Predictions of a model fitted to DFT for possibly hypothetical materials (not calculations).

When the (010) surface plane of ZrScAgSe$_4$ (#6) is calculated with ML-RPBE, the O adsorption energy (RPBE) is 0.66 eV.